These calculated values have been blurred a little, so none is exact

approximate HSE06 predicts that Lu on Hf's site next to Sr on Hf's site in monoclinic HfO2 [P21/c] (remark: the host may rearrange around Lu_Hf–Sr_Hf(+2); the host may rearrange around Sr_Hf(+2)) has a binding energy (positive if they attract) (Lu_Hf(0) + Sr_Hf(+2) → Lu_Hf–Sr_Hf(+2)) of 0.14 eV.